{"formula": "I4/m Ta4N5(001) on C2/c SrSiO3(10-1)", "xc": "ML-r2SCAN+rVV10", "remark": "this method failed a lab check", "work of separation [J/m²]": 0.96}
{"formula": "P63mc BeO(10-10) on P63/mmc MoTe2(0001)", "xc": "ML-r2SCAN+rVV10", "remark": "this method failed a lab check", "work of separation [J/m²]": 0.36}
{"formula": "CsN3(112)/ZrOS(100)", "xc": "ML-r2SCAN+rVV10", "remark": "this method failed a lab check", "work of separation [J/m²]": 1.04}
{"formula": "P-6m2 WC(10-10) on F-43m TaRuSb(110)", "xc": "ML-r2SCAN+rVV10", "remark": "this method failed a lab check", "work of separation [J/m²]": 3.84}
{"formula": "NaErS2(10-14)/AlInN2(010) [wurtzite (10-10)]", "xc": "ML-r2SCAN+rVV10", "remark": "this method failed a lab check", "work of separation [J/m²]": 1.15}
{"formula": "InGaO3(0001)/MgB7(011)", "xc": "ML-r2SCAN+rVV10", "remark": "this method failed a lab check", "work of separation [J/m²]": 2.56}
{"formula": "Al(111)/MgSiN2(010)", "xc": "ML-r2SCAN+rVV10", "remark": "this method failed a lab check", "work of separation [J/m²]": 1.73}
{"formula": "PdGa(100)/Ni3Se2(10-11), fit 2", "xc": "ML-r2SCAN+rVV10", "remark": "this method failed a lab check", "work of separation [J/m²]": 1.40}
{"formula": "Ta2Se(001)/Zr2C(10-10) (P-3m1)", "xc": "ML-r2SCAN+rVV10", "remark": "this method failed a lab check", "work of separation [J/m²]": 1.71}
{"formula": "Ta3Al2C(110)/Mn3Ga(100), fit 2", "xc": "ML-r2SCAN+rVV10", "remark": "this method failed a lab check", "work of separation [J/m²]": 3.47}
{"formula": "Pnma Sb2Se3(100) on Fm-3m LiBr(100)", "xc": "ML-r2SCAN+rVV10", "remark": "this method failed a lab check", "work of separation [J/m²]": 0.19}
{"formula": "TiO(001)/CdSnP2(110)", "xc": "ML-r2SCAN+rVV10", "remark": "this method failed a lab check", "work of separation [J/m²]": 1.96}